LaSiSb2 (C2221, no. 20) by ML-r2SCAN+rVV10 -> wavelength (dip in reflectance) 545 nm
Zn3CoNi (C2/m, no. 12) by ML-r2SCAN -> mean field temperature 518 K
CsHo3GaCu3P6 (Fddd, no. 70) by ML-r2SCAN -> highest phonon frequency 366 cm-1
MoVZr (I4mm) by ML-r2SCAN -> magnon bandwidth 201 meV